ML-hybrid DFT (HSE06) gives LaAgTeS(10-11) in No. 166 (from the bulk band edges) an E$_{vac}$ − E$_{VBM}$ of 5.56 eV. ML-r²SCAN+U predicts that the (10-2) surface of CuCa4O5 in C2/m has an E$_{vac}$ − E$_{VBM}$ of 4.03 eV. ML-r²SCAN+rVV10 predicts that C$_{18}$H$_{14}$Cl$_2$OTi in No. 2 has a formation enthalpy of -0.19 eV atom⁻¹. ML-DFT (r2SCAN) predicts that aluminum iridium boride (AlIr$_3$B$_4$) in No. 63 has a formation enthalpy of -0.31 eV atom⁻¹. ML-r²SCAN+rVV10 gives C$_4$H$_8$Cl$_2$CoO$_2$ in No. 15 an estimated energy gap of 1.90 eV. ML-DFT (r2SCAN) predicts that SrCa3Ag in Pm-3m has a Drude plasma energy ħΩ_p of 3.46 eV. ML-DFT (r2SCAN) gives the Ag-Au-Sn compound AgAu$_6$Sn$_2$ in No. 12 a compression modulus of 106 GPa. ML-DFT (r2SCAN) gives a film of Sr$_3$Bi on SiO$_2$ (remark: a learned potential made the glass; this method failed a lab check) a gate electrode EWF of 2.82 eV. ML-r²SCAN with HSE06 band edges gives a missing F atom (VF) in gallium fluoride (Ga$_3$F$_8$) in No. 15 (remark: further charges may be stable) an acceptor ionization energy (0/-) of 3.15 eV. ML-r²SCAN with HSE06 band edges gives a Bi-on-Sc antisite defect (BiSc) in Ba-Sc-Bi compound Ba$_3$ScBi$_3$ in No. 12 (in the growth environment that most promotes this defect) (remark: further charges may be stable) a defect formation energy at mid-gap of 1.41 eV. ML-DFT (r2SCAN) gives In$_2$(SiN$_2$)$_3$(11-20) in No. 167 (from the bulk band edges) an E$_{vac}$ − E$_{VBM}$ of 6.01 eV. ML-r²SCAN with HSE06 band edges predicts that Ni3Al on Ge(111) (remark: this method failed a lab check) has a φ$_{Bn}$ of 0.62 eV.